formula; symmetry; system; theory; remark; result
triclinic Cu5Li2Si4O14; P-1; -; ML-HSE06; -; ion-clamped dielectric constant 3.08
orthorhombic CoTiSb; Pnma; -; an ML model of the bands' velocities (r2SCAN, with PBEsol's spin-orbit correction); -; Drude plasma frequency calculated with r2SCAN 0.87 eV
amorphous Si88Mg10Ta2 oxynitride with 19% N; -; -; ML-r2SCAN; a learned potential made the glass; predicted band gap including tail states 3.53 eV
Fd-3m LuIr2(111) on Pnma LaYO3(110), fit 3; -; -; ML-r2SCAN+rVV10 with HSE06 band edges; this method failed a lab check; ΦBn 2.65 eV
BaCd2V2O8; R-3; (01-12) surface, from the bulk band edges; ML-r2SCAN; -; VBM depth below vacuum 7.12 eV
a-Si22.4Y15.6Al2O37.8N22.2; -; -; ML-r2SCAN; a learned potential made the glass; ΔEf -2.55 eV/atom
hexagonal Sn3Ni6Fe2GaYb4; P-62m; -; ML-r2SCAN; -; incompressibility 96 GPa
Sr0.5Ba0.5ZrO3/Pb0.5Sr0.5SnO3 heterostructure on Ba0.5Sr0.5ZrO3(001); -; -; an ML model of a dielectric-dependent hybrid + spin-orbit coupling; this method failed a lab check; band offset VBM(Ba0.5Sr0.5ZrO3) − VBM(Sr0.5Pb0.5SnO3) -0.72 eV